These calculated values have been blurred a little, so none is exact.

Turning to monolayer GaSe on ZrTe2, the approximate r2SCAN+rVV10 work of adhesion W_adh for rigid separation amounts to about 0.22 J/m2.
With exchange and correlation described by approximate r2SCAN+rVV10 with HSE06 band edges, the Ec(HfSSe) - Ec(Bi2Te2S) for a bilayer with HfSSe on top of Bi2Te2S is about 0.01 eV.
For a system consisting of migration of the Sb interstitial in diamond-cubic Si (Fd-3m, charge state +1) (remark: In r2SCAN a form with the displaced host atom further from the guest, or the host further rearranged, lies up to 0.3 eV below the lowest compact form), the approximate HSE 3D migration barrier is 0.97 eV.
In approximate r2SCAN with HSE06 band edges, the electron Schottky barrier associated with the CdTe(110)–LaPb3 interface (remark: this method failed its lab check) is about -0.6 eV.
Approximate HSE (0/-) acceptor level above the valence band for a La–Mg defect pair (LaHf–MgHf) in monoclinic HfO2 (P2_1/c) (remark: the host may rearrange around La_Hf–Mg_Hf(0); the host may rearrange around La_Hf–Mg_Hf(-1)): 1.11 eV.
The approximate HSE06 with spin–orbit coupling value of the Ec(In0.8125Ga0.1875Sb) - Ec(InAs0.3125Sb0.6875) for InAs0.3125Sb0.6875/In0.8125Ga0.1875Sb on In0.8125Ga0.1875Sb(001) (remark: a layer has next to no gap) is about 0.29 eV.
The approximate r²SCAN value of the migration barrier ΔEm in all three dimensions (upper limit) for diffusion of the Sc_Ti-V_Ti complex in anatase TiO2 (I4_1/amd, charge state -5) (remark: The guest and the vacancy have formal charges of one sign, so they may repel, and be kept together only by the definition) is about 2.51 eV.
Approximate HSE puts the 3D migration barrier for migration of the P interstitial in bixbyite Sc2O3 (Ia-3, charge state +5) (remark: r2SCAN's barrier changed by -0.66 eV from the smaller supercell to the larger, so it may not be converged in the cell's size) at 2.54 eV.
In this work, the (-/2-) double acceptor level below the conduction band for a N–P defect pair (NSe–PSe) in 2H-WSe2 (remark: N_Se–P_Se(-2) has its parts in two layers) at the approximate HSE level is 0.5 eV.
The binding energy (neutral defects, positive = bound) for a B–Y defect pair (BSi–YHf) in hafnon (HfSiO4), according to approximate HSE, is about 1.48 eV.
For a Ba–Sn defect pair (BaHf–SnHf) in monoclinic HfO2, the (-/2-) double acceptor level above the valence band expected from approximate r²SCAN is 1.55 eV.
